Machine-learning estimates, not calculations

NbGa3(001) [I4/mmm]/ZnO(11-20) [P63mc] / surrogate r²SCAN+rVV10 (remark: this method failed a lab check: work of separation) / work of separation W_sep: 1.9 J/m²
Mo2N(001) [I41/amd]/BaAg5(10-10) [P6/mmm] / surrogate r²SCAN+rVV10 / work of separation W_sep: 1.9 J/m²
P-3m1 NiTe2(0001) on P63/mmc PdTe(10-10) / surrogate r²SCAN+rVV10 / work of separation W_sep: 0.5 J/m²
Co(100) [Fm-3m]/YNi2(100) [Fd-3m] / surrogate r²SCAN+rVV10 / work of separation W_sep: 4.1 J/m²
RuAl(111) [Pm-3m]/Ta2C(0001) [P-3m1] / surrogate r²SCAN+rVV10 / work of separation W_sep: 5.4 J/m²
Li(100) [Im-3m]/CoGe(110) [C2/m] / surrogate r²SCAN+rVV10 / work of separation W_sep: 2.3 J/m²
Lu(10-11) [P63/mmc]/BaMg2Sb2(0001) [P-3m1] / surrogate r²SCAN+rVV10 (remark: this method failed a lab check: work of separation) / work of separation W_sep: 1.6 J/m²
Ir2P(111) [Fm-3m]/Nb3Sn(111) [Pm-3n] / surrogate r²SCAN+rVV10 / work of separation W_sep: 4.6 J/m²
TaN(10-11) [P-6m2]/Ba2Nb5O9(001) [P4/mmm] / surrogate r²SCAN+rVV10 / work of separation W_sep: 2.5 J/m²
Hf2S(0001) [P63/mmc]/Ca3SiO(110) [Pnma] / surrogate r²SCAN+rVV10 (remark: this method failed a lab check: work of separation) / work of separation W_sep: 1.8 J/m²
Pbam Y4C5(010) on P63/mmc V2AlC(0001) / surrogate r²SCAN+rVV10 / work of separation W_sep: 4.6 J/m²
ZrRu(110) [Pm-3m]/BaMg2Bi2(10-11) [P-3m1] / surrogate r²SCAN+rVV10 (remark: this method failed a lab check: work of separation) / work of separation W_sep: 1.6 J/m²
Im-3m W(100) on Pnnm CaBr2(110) / surrogate r²SCAN+rVV10 (remark: this method failed a lab check: work of separation) / work of separation W_sep: 0.8 J/m²
P63/mcm Zr5Ge3(10-10) on Pm-3m CsCl(100) / surrogate r²SCAN+rVV10 (remark: this method failed a lab check: work of separation) / work of separation W_sep: 1 J/m²
LaMg(110) [Pm-3m]/ZrGe2(010) [Cmcm] / surrogate r²SCAN+rVV10 / work of separation W_sep: 2.8 J/m²
ZrAl3(001) [I4/mmm]/SrMg2Sb2(0001) [P-3m1] / surrogate r²SCAN+rVV10 (remark: this method failed a lab check: work of separation) / work of separation W_sep: 1.2 J/m²
CaIn2P2(10-10) [P63/mmc]/CuI(110) [F-43m] / surrogate r²SCAN+rVV10 / work of separation W_sep: 0.4 J/m²
PbS(111) [Fm-3m]/AgBr(111) [Fm-3m] / surrogate r²SCAN+rVV10 / work of separation W_sep: 0.9 J/m²
Cu(110) [Fm-3m]/ZrNi3(0001) [P63/mmc] / surrogate r²SCAN+rVV10 / work of separation W_sep: 3.5 J/m²
P63/mmc Zr3Al3C5(0001) on R32 Ni3Se2(11-20) / surrogate r²SCAN+rVV10 / work of separation W_sep: 3.4 J/m²
P63/mmc NiSb(10-10) on Fm-3m Xe(111) / surrogate r²SCAN+rVV10 (remark: this method failed a lab check: work of separation) / work of separation W_sep: 0.2 J/m²
HfH2(101) [I4/mmm]/Mg(0001) [P63/mmc] / surrogate r²SCAN+rVV10 / work of separation W_sep: 1.6 J/m²
Pm-3m PrHg(111) on P63/mmc Ti(0001) / surrogate r²SCAN+rVV10 / work of separation W_sep: 2.6 J/m²
Ta2N(11-2-1) [P-31m]/AlO2H(100) [Pnma] / surrogate r²SCAN+rVV10 (remark: this method failed a lab check: work of separation) / work of separation W_sep: 1.2 J/m²